Output of a DFT surrogate (not calculations):

Formula; Symmetry; System; Theory; Remark; Result
Ru20Ge3B6; Fm-3m; -; ML-r²SCAN; -; G 120 GPa
Sr2Cu2Si (strontium copper silicide); C2/c; interchange of one Cu atom and one Si atom, charge: 0; ML-r²SCAN; -; antisite pair formation energy (nearby sites) 0.9 eV
melt-quenched amorphous TiO2–Bi2O3 (74.2 mol% TiO2, 25.8 mol% Bi2O3); -; -; ML-r²SCAN+rVV10; a learned potential made the glass; density (d) 6.3 g/cc
ScSb3Pd3S12; C2/c; -; ML-r²SCAN; -; electron band mass 0.8 mₑ
monolayer BiOCl on Zn(10-10); -; -; ML-r²SCAN+rVV10; -; unrelaxed work of separation W_sep 0.3 J/m2
intermetallic Sc3Ga4Zn2; Cccm; (021) facet; ML-r²SCAN+rVV10; -; workfunction 4.0 eV
amorphous SiO2/HfO2 with a mixed-oxide dipole layer (75% U, 25% Ga); -; -; ML-r²SCAN; "a learned potential made the glass; this method failed a lab check; the HfO2 is largely crystalline"; gate threshold voltage shift -0.13 V
InGa2AlS4 (indium gallium aluminum sulfide); P3m1; migration of the gallium interstitial, ion charge: 1, path: the easiest; ML-HSE06 on a learned potential's paths; -; Em 0.7 eV
melt-quenched amorphous Al2O3–SiO2–Sc2O3 (30.3 mol% Al2O3, 48.5 mol% SiO2, 21.2 mol% Sc2O3); -; -; ML-r²SCAN; a learned potential made the glass; E_form -3.2 eV atom⁻¹
bismuth chromite; P-1; neutral oxygen vacancy, O-rich growth conditions; ML-r²SCAN; -; formation energy 4.1 eV
Li7Y10Mg2Tc14Au3; Fm-3m; (100) facet; ML-r²SCAN; -; workfunction 3.1 eV
In0.4375Al0.4375Ga0.125As/InAs on AlAs0.6875Sb0.3125(001); -; -; ML-HSE06 + SOC; this method failed a lab check; valence band lineup (In0.4375Al0.4375Ga0.125As measured from InAs) -0.4 eV
Zn2NiSn6B18Mo3P6; Pmc2_1; (011) facet; ML-r²SCAN; -; workfunction 4.6 eV
Sr2Ga2Cu6Ni9As6; R-3; -; ML-HSE06; -; estimated bandgap 0.0 eV
Ru (0001)/1L-MoSi2N4 junction; -; -; ML-r²SCAN+rVV10; -; unrelaxed work of separation W_sep 0.5 J/m2
melt-quenched amorphous Ta2O5–ZrO2–Nb2O5–Al2O3 (32.3 mol% Ta2O5, 42.5 mol% ZrO2, 12.6 mol% Nb2O5, 12.6 mol% Al2O3); -; -; ML-r²SCAN; a learned potential made the glass; static dielectric constant 18
LiAlAs2; P-421m; -; ML-r²SCAN+rVV10; without LO-TO splitting; highest Γ-point phonon frequency 398 cm⁻¹
LiZnAs; P4/nmm; -; ML-r²SCAN+rVV10; -; electron band mass 0.25 mₑ
Bi (01-12)/1L-GaTe junction; -; -; ML-r²SCAN+rVV10 with HSE06 band edges; this method failed a lab check; electron injection barrier 0.6 eV
Tl2Ni2US4; C2/m; -; ML-r²SCAN; -; estimated bandgap 0.0 eV
KLuZnTe3 (potassium lutetium zinc telluride); Cmcm; (130) facet; ML-r²SCAN; -; E_vac − E_VBM 4.8 eV
Hf7Si16TcO48; P-31m; (10-11) facet; ML-r²SCAN; -; surface energy γ 1.4 J/m2
K4Au2BiAs (potassium gold bismuth arsenide); Amm2; -; ML-r²SCAN+rVV10; without LO-TO splitting; highest Γ-point phonon frequency 196 cm⁻¹
La₀.₅Hf₀.₄₁Al₀.₀₉O₁.₃₉₃N₀.₂₀₈ glass; -; -; ML-r²SCAN; a learned potential made the glass; static dielectric constant 22